Estimates, from a fitted model

For each compound: ML-estimated lattice constant c [Angstrom]; ML-estimated formation enthalpy [eV atom⁻¹]
La3YFeO7 (P63) | 8.68 -3.40
YbPt2Pb (I4/mmm) | 9.47 -0.75
KLa6O8 (R-3) | 11.83 -3.40
Y0.15Zr0.85 (P63/mmc) | 6.38 -0.07
InCl3 (P63/m) | 15.03 -1.40
NaSiO2 (R-3m) | 15.41 -2.71
Li5IO6 (R-3c) | 12.08 -1.76
GdNi9Si4 (I4/mcm) | 8.70 -0.57
SrIn2Sn2 (I4/mmm) | 11.06 -0.36
Nb2N0.51Ga0.49In (P63/mmc) | 16.70 -0.48
Sr0.84Fe0.16Co2SnS4 (I-42m) | 9.20 -0.83
LiFeP0.95As0.05 (P4/nmm) | 6.45 -0.65
Cu3CoIr2O9 (P63/mmc) | 11.05 -0.92
Lu2AsN (P63/mmc) | 11.53 -1.66
Mo0.3Nb0.7Te2 (R3m) | 17.99 -0.46
MgGeHPd (P4/nmm) | 7.12 -0.40